# A fitted model's guesses for materials that may not exist

[ML-r2SCAN+rVV10 with HSE06 band edges] I4/mmm Ba2ZnN2(101) on P42/nmc ZrO2(101): conduction band discontinuity ΔEc (positive if higher in Ba2ZnN2) = 0.00 eV
[ML-r2SCAN+rVV10 with HSE06 band edges] BaNiO3(10-10) [P63/mmc] on top of OsSi(110) [P213]: conduction band discontinuity ΔEc (positive if higher in BaNiO3) = -0.37 eV
[ML-r2SCAN+rVV10 with HSE06 band edges] F-43m AlP(100) on Fm-3m CsF(100): conduction band discontinuity ΔEc (positive if higher in AlP) = -0.75 eV
[ML-r2SCAN+rVV10 with HSE06 band edges] ScTaO4(110) [P2/c] on top of CuInS2(101) [I-42d]: conduction band discontinuity ΔEc (positive if higher in ScTaO4) = 1.78 eV